- LaAu3 (Cmcm), (010) surface: ML-rev-vdW-DF2 WF 4.52 eV
- USbAs (P4/nmm), (100)-oriented surface: ML-r2SCAN WF 4.12 eV